Machine-learning estimates, not calculations

| formula | method | remark | work of separation W_sep [J/m2] |
|---|---|---|---|
| Li(100)/NaF(100) interface | surrogate r²SCAN+rVV10 | this method failed a lab check: work of separation | 0.46 |
| Rb2TeCl6(110)/CuGaS2(110) interface | surrogate r²SCAN+rVV10 | - | 0.35 |
| P6/mmm SrPd5(10-10) on Pca21 CoAsS(010) | surrogate r²SCAN+rVV10 | this method failed a lab check: work of separation | 1.91 |
| RuB2(001)/ThSe(100) interface | surrogate r²SCAN+rVV10 | - | 2.51 |
| LaTaO4(001)/Bi2Al4O9(010) interface | surrogate r²SCAN+rVV10 | - | 0.96 |
| ZrTe5(010)/LaH2(111) interface | surrogate r²SCAN+rVV10 | - | 1.41 |
| GaAs(111)A/InP(111)B interface | surrogate r²SCAN+rVV10 | - | 2.37 |
| Im-3m Na(100) on P63/mmc Ti(10-11) | surrogate r²SCAN+rVV10 | - | 1.09 |
| Fd-3m C(100) on C2/m MgV2O6(10-1) | surrogate r²SCAN+rVV10 | - | 0.99 |
| Ba3SnO(110)/Mg(10-10) interface | surrogate r²SCAN+rVV10 | - | 0.84 |
| body-centered cubic W(110)/Gd2BiO2(103) interface | surrogate r²SCAN+rVV10 | - | 2.61 |
| PtCoO2(0001)/AuSn(0001) interface | surrogate r²SCAN+rVV10 | - | 3.82 |
| Bi(0001) bonded to MoN(10−10) | surrogate r²SCAN+rVV10 | this method has passed no lab check, and failed one on pairs that react | 0.75 |
| Fm-3m Cu(111) on Pm-3m TbZn(100) | surrogate r²SCAN+rVV10 | - | 3.02 |
| Pd7Se2(10-1)/VRh3(100) interface | surrogate r²SCAN+rVV10 | - | 4.36 |
| Im-3m Fe(100) on Fd-3m YNi2(100) | surrogate r²SCAN+rVV10 | - | 3.45 |